At the ML-r2SCAN level, Ir1 Mn1 (P-6m2, #187) shows an unscreened plasma frequency of 4.18 eV.